ML estimates for known or invented materials (not calculations).

ML-r2SCAN predicts that MgAg on 4H-SiC(000-1) has an areal energy density of the interface of 1.84 J m-2.

ML-r²SCAN+rVV10 predicts that non-crystalline Hf30Se53S17 (remark: a learned potential made the glass) has a dens. of 7.24 g/cm3.